Calculated results with some random noise added

{"formula": "ferroelectric orthorhombic hafnium oxide", "case": "complex of hydrogen in an interstitial position and a tantalum-on-hafnium substitution", "xc": "approximate HSE", "(2-/-) thermodynamic transition level below the conduction band edge [eV]": 0.39}